Estimates, from a fitted model

For each compound: ML-estimated forbidden gap [electron volts]; ML-estimated electronic dielectric constant
VZn2Bi0.6Ga0.4O6, 2.60 4.25
strontium praseodymium mercury sulfide (SrPr2HgS5) (I4/mcm, #140), 2.24 6.7
Dy(BiS2)3, 0.94 11.4
ErBrCl2, 5.78 3.16
GaSb0.26P0.74, 1.75 10.3
H6C2SeCl2O, 3.86 2.91
S0.85Te0.15, 2.19 6.3
K3Sb1.94Pb0.06I9, 1.95 5.6
lithium gallium iron fluoride (LiGa0.75Fe0.25F4), 4.74 2.06
Ga2ZnTe0.6S3.4, 3.06 5.7
FeHoTeO6, 2.21 4.23
cadmium thallium copper sulfide (Cd2TlCu3S5), 1.28 8.5
Tb0.02Gd0.98Al3B4O12, 7.08 2.96
Ga0.96In0.04Se, 2.05 7.4
YbZn4.7S7Ge0.3, 2.46 5.5
PrSiAgS4, 3.00 6.3
Ba2ErTa0.01Nb0.99O6, 3.79 4.45
gallium manganese oxide (GaMnO2), 2.70 4.49
lithium zinc indium selenide (LiZn2InSe4), 2.50 5.6
Cu0.5483S0.0968Ga0.615Si0.38O2 (I-42d, #122), 3.12 3.14
Ba3Lu0.95Bi0.05Ta2O9, 3.97 4.40
bismuth vanadium sulfide (BiVS4), 0.83 11.5
Al1.6Sb0.4Te0.3, 1.02 11.9
AlBr0.06I2.94, 3.90 3.81